Estimates for ideal, clean interfaces

the α-Ti3AlC2 (0001)/cubic YSb (100) interface was studied in ML-r2SCAN+rVV10, where its work of separation per unit area equals 2.43 J/m^2.

Cmcm DyCl3(001) on Cmc21 ZrGeTe4(010) was studied in ML-r2SCAN+rVV10, where its work of separation per unit area equals 0.09 J/m^2.

Within ML-r2SCAN+rVV10, the AlB2-type ThNi2 (10-11)/α-SnWO4 (010) interface (remark: this method failed a lab check: work of separation) is found to have a work of separation per unit area of 2.11 J/m^2.

Within ML-r2SCAN+rVV10, I-42d AgAlS2(101) on I-42d ZnSnP2(100) is found to have a work of separation per unit area of 0.6 J/m^2.

Within ML-r2SCAN+rVV10, the D03 Fe3Si (100)/cubic NaCl (100) interface (remark: this method failed a lab check: work of separation) is found to have a work of separation per unit area of 0.45 J/m^2.

the fluorite-type NiSi2 (110)/cubic ZrB12 (110) interface was studied in ML-r2SCAN+rVV10, where its work of separation per unit area equals 3.2 J/m^2.

Within ML-r2SCAN+rVV10, the tetragonal TiAl (110)/cubic K2O (111) interface (remark: this method failed a lab check: work of separation) is found to have a work of separation per unit area of 0.48 J/m^2.

Within ML-r2SCAN+rVV10, the C15 HfMo2 (110)/rhombohedral Y2C (10-14) interface is found to have a work of separation per unit area of 2.9 J/m^2.

Pm-3m HfIr3(110) on P42/mnm MoO2(101) was studied in ML-r2SCAN+rVV10, where its work of separation per unit area equals 3.23 J/m^2.

Within ML-r2SCAN+rVV10, the rhombohedral Sb (01-15)/hexagonal Co (0001) interface is found to have a work of separation per unit area of 2.02 J/m^2.

F-43m BN(111)A on P63/mmc BaAgP(0001) was studied in ML-r2SCAN+rVV10, where its work of separation per unit area equals 1.1 J/m^2.

the monoclinic TaSe3 (001)/pyrite-type PtAs2 (110) interface was studied in ML-r2SCAN+rVV10 (remark: this method failed a lab check: work of separation), where its work of separation per unit area equals 0.75 J/m^2.

Within ML-r2SCAN+rVV10, the rock-salt ErAs (100)/cubic SrMg (100) interface is found to have a work of separation per unit area of 1.45 J/m^2.

Within ML-r2SCAN+rVV10, the monoclinic NbAs2 (001)/orthorhombic CaAg (001) interface is found to have a work of separation per unit area of 2.42 J/m^2.

Pt(111) on LiGaO2(010) (β-NaFeO2 structure) was studied in ML-r2SCAN+rVV10 (remark: this method failed a lab check: a work of adhesion's change between two substrates), where its interface separation energy equals 1.38 J/m^2.

the orthorhombic SrRuO3 (010)/cubic Ir (111) interface was studied in ML-r2SCAN+rVV10, where its work of separation per unit area equals 2.71 J/m^2.

the orthorhombic CrB (111)/cubic KBr (100) interface was studied in ML-r2SCAN+rVV10 (remark: this method failed a lab check: work of separation), where its work of separation per unit area equals 0.44 J/m^2.

Within ML-r2SCAN+rVV10, the hexagonal LaGa2 (0001)/δ-NbN (100) interface is found to have a work of separation per unit area of 1.83 J/m^2.

Within ML-r2SCAN+rVV10, the cubic ZrRu (111)/trigonal SrMg2As2 (10-11) interface (remark: this method failed a lab check: work of separation) is found to have a work of separation per unit area of 2.17 J/m^2.

Pm-3m MgAu(111) on P-3c1 Mg4Nb2O9(0001) was studied in ML-r2SCAN+rVV10 (remark: this method failed a lab check: work of separation), where its work of separation per unit area equals 1.19 J/m^2.

W (110)/Li2CO3 (001) was studied in ML-r2SCAN+rVV10 (remark: this method failed a lab check: a work of adhesion's change between two substrates), where its interface separation energy equals 0.47 J/m^2.

the hexagonal Zr (0001)/orthorhombic Ca3SiO (110) interface was studied in ML-r2SCAN+rVV10 (remark: this method failed a lab check: work of separation), where its work of separation per unit area equals 1.65 J/m^2.

Within ML-r2SCAN+rVV10, I41/amd Mo2N(100) on I4/mcm Cr5B3(112) is found to have a work of separation per unit area of 4.3 J/m^2.

Within ML-r2SCAN+rVV10, the body-centered tetragonal In (101)/cubic HoTl (111) interface is found to have a work of separation per unit area of 1.76 J/m^2.